Machine-learning estimates, not calculations

compound; method; work of separation [J/m²]
Fd-3m Bi2Ru2O7(100) on I4/mcm Fe2B(001); surrogate r2SCAN+rVV10; 2.36
t-ZrO2(100) deposited on orthorhombic PtO2(100); surrogate r2SCAN+rVV10; 1.86
body-centered cubic W(100) deposited on hexagonal TaSi2(10-10); surrogate r2SCAN+rVV10; 5.28
face-centered cubic Al(100) deposited on cubic ScSb(100); surrogate r2SCAN+rVV10; 1.1
cubic PtAl(110) deposited on hexagonal Ho(10-11); surrogate r2SCAN+rVV10; 3.6
Pm-3m Ti3AlN(111) on Pm-3m TbHg(110); surrogate r2SCAN+rVV10; 2.92
tetragonal VNi3(001) deposited on hexagonal Nb3S4(11-20); surrogate r2SCAN+rVV10; 2.22
tetragonal Y2BiO2(001) deposited on CsCl-type VTc(100); surrogate r2SCAN+rVV10; 2.84